Surrogate-model predictions

estimated r2SCAN+rVV10 gives NaI(100) with a cubic CdSe(110) overlayer a work of separation of 0.2 J m⁻².
estimated r2SCAN+rVV10 predicts that Mo$_5$Si$_3$(110) with a V(110) overlayer has a work of separation of 5 J m⁻².
estimated r2SCAN+rVV10 predicts that tetragonal PbTiO$_3$(100) with a NiFe$_2$O$_4$(100) [spinel (110)] overlayer has a work of separation of 1.5 J m⁻².
estimated r2SCAN+rVV10 gives Pmmn Cu3Sn(100) on Pm-3m RuAl(110) a work of separation of 3.3 J m⁻².